* tetragonal InTlS2 (I4/mcm): ML-r2SCAN+rVV10 lattice contribution to the thermal conductivity at 300 K (directional average, single isotope per element, r2SCAN + BTE) 0.96 W/(m·K)
* rhombohedral AlSc3Te6 (R3), at 300 K: ML-r2SCAN+rVV10 κ_L (isotopically pure) 1.77 W/(m·K)
* triclinic Al6Y3La2O15F3 (P-1), at 300 K: ML-r²SCAN κ_L (isotopically pure) 4.2 W/(m·K)
* trigonal Sn2YLaB2O10 (P3_1): ML-r²SCAN lattice contribution to the thermal conductivity at 300 K (directional average, single isotope per element, r2SCAN + BTE) 2.77 W/(m·K)